# Neural-network predictions for materials that may not exist

When SrAs (space group P4$_2$/mnm) is calculated with ML-r²SCAN+rVV10, the average lattice thermal conductivity κ$_L$ at 300 K without isotope scattering (Boltzmann transport equation, r2SCAN) is 3.01 W/(m K).
We ran ML-r²SCAN+rVV10 with HSE06 band edges on the tetragonal Si$_3$Ge (110) [diamond structure (100)]/tetragonal PtS (112) heterojunction and found that its valence-band offset (Si$_3$Ge minus PtS) is 0.44 eV.
We ran ML-r²SCAN with HSE06 band edges on P-site Cu (Cu$_{\mathrm{P}}$) in boron monophosphide (BP) (space group F$\bar{4}$3m) (in the growth that favours it most) (remark: further charges may be stable) and found that its defect formation energy with E$_F$ halfway between the VBM and CBM is 3.49 eV.
When Ir (001)/fluorite-type BaF$_2$ (111) is calculated with ML-r²SCAN+rVV10 (remark: this method failed a lab check), the interface separation energy is 0.66 J m-2.
We ran ML-r²SCAN with HSE06's shift on a-In$_{73}$As$_{10}$Se$_{17}$ (remark: a learned potential made the glass; this method failed a lab check) and found that its predicted Tauc optical gap is 0.41 eV.
When the Ni(B) alloy at 600 K is calculated with ML-DFT (r2SCAN), the GB segregation free energy is -1.62 eV.
When the (101) surface of V$_2$Rh$_3$Zn (space group P4/mmm) is calculated with ML-RPBE, the adsorption energy of atomic hydrogen at the GGA-RPBE level is -0.61 eV.
We ran ML-r²SCAN+U on Ba$_3$Mg$_2$Sc$_{20}$O$_{35}$ (space group I4$_1$/amd) and found that its shear elastic modulus is 80 GPa.
When CrGe$_3$Pt$_2$Se$_{11}$ (space group R$\bar{3}$m) is calculated with ML-DFT (r2SCAN), the shear elastic modulus is 16.8 GPa.
When monolayer phosphorene on Ir(111) is calculated with ML-r²SCAN+rVV10 with HSE06 band edges (remark: this method failed a lab check), the Φ$_{Bn}$ is 0.39 eV.
We ran ML-hybrid DFT (HSE06) on SrNSe3(HAsSe4)·H2Se (space group C2/c) and found that its predicted energy band gap is 1.45 eV.
When Sr$_5$Ca$_3$Mn$_5$Si$_3$O$_{24}$ (space group P1) is calculated with ML-r²SCAN+U, the m$_e$* is 0.99 m0.
We ran ML-r²SCAN+rVV10 with HSE06 band edges on Im-3m Na(100) on I4/mmm Ba2ZrS4(001) (remark: this method failed a lab check) and found that its Φ$_{Bn}$ is -0.75 eV.
We ran an ML model of a dielectric-dependent hybrid + SOC on the SrTiO$_3$/LaAl$_{0.5}$Y$_{0.5}$O$_3$ interface grown on Ba$_{0.5}$Pb$_{0.5}$Hf$_{0.75}$Sn$_{0.25}$O$_3$(001) (remark: this method failed a lab check) and found that its conduction-band offset (LaAl$_{0.5}$Y$_{0.5}$O$_3$ minus SrTiO$_3$) is 2.86 eV.
We ran ML-r²SCAN+rVV10 on amorphous Nb89Ba11 oxide (remark: a learned potential made the glass) and found that its ΔE$_{form}$ is -2.91 eV per atom.
We ran ML-DFT (r2SCAN) on the (012) surface of Sr$_4$Si$_4$C$_3$ (space group P2$_1$) and found that its ionization potential (IP) is 2.94 eV.